Estimates, from a fitted model

Columns: ML-estimated Young's modulus [GPa]; ML-estimated volume per atom [Å³]; ML-estimated highest phonon frequency [cm⁻¹]; ML-estimated enthalpy of formation [eV/atom]; ML-estimated melting point T_m [K]
TiZr4CAs4: 201 17.80 440 -1.2 2308
Pt3Al0.8Nb0.2: 249 14.77 260 -0.70 1798
Ti0.09Nb0.91C: 487 11.05 650 -0.74 3408
Ta0.54Ni0.37Sn0.0891Si0.0009: 238 15.38 320 -0.27 1941
ZrPt0.25N0.75: 281 13.72 550 -1.6 2486
Ni4PtI5: 34.9 25.0 250 -0.27 886
SiV: 285 13.20 490 -0.52 1995
VC0.9741N0.0199: 457 9.27 640 -0.54 3031
Cd(BC)2: 235 10.21 1300 0.09 1727
Ta0.54Al0.16Fe0.24Pd0.06: 239 15.51 360 -0.24 1859
PtSi2: 188 15.51 400 -0.44 1438
Lu0.2Y0.8Pb2: 60 27.8 140 -0.51 1248
Mn0.8Fe0.2 [Fm-3m]: 197 12.31 290 -0.04 1416
Ta0.8Y2.2: 71 28.3 150 0.02 1656
H0.6Cu0.4: 75 7.80 1500 0.14 641
Mo0.33Fe0.3375Ni0.1125O0.22 [P63/mmc]: 225 11.95 460 -0.61 1586
ZrNiP: 244 14.12 390 -1.2 1993
AgTi6N5H4: 234 9.27 1200 -1.1 1713
Fe3B2: 318 8.99 700 -0.28 1822
Hf6MnSiB4: 319 14.12 590 -0.80 2557
Sr(HO)2: 48.4 11.96 3900 -2.0 1016
Zr3Ti2N3O2: 320 11.45 600 -2.3 2457
FeAu2: 115 15.63 190 0.03 1341
Hf6V4C7N3: 412 11.20 730 -1.1 2899